Properties predicted by machine learning for possibly hypothetical materials

crystal, space group, theory, remark, maximum zone-center phonon frequency (no LO-TO splitting) [cm^-1]
monoclinic SrZn2S3, Cc, ML-r2SCAN+rVV10, without LO-TO splitting, 347
cubic BaO, Fm-3m, ML-r2SCANh, without LO-TO splitting, 149
cubic Sc3InP, Pm-3m, ML-r²SCAN, without LO-TO splitting, 365
Sr4Ti5Pd4O22, C2/m, ML-r2SCANh, without LO-TO splitting, 792
tetragonal CuGa2O4, I-4, ML-r²SCAN, without LO-TO splitting, 729
tetragonal Be2VF6, P42/mnm, ML-r2SCAN+U, without LO-TO splitting, 857
orthorhombic K2NaGaO3, Cmme, ML-r²SCAN, without LO-TO splitting, 681
rhombohedral Cu5AlS4, R3m, ML-r²SCAN, without LO-TO splitting, 465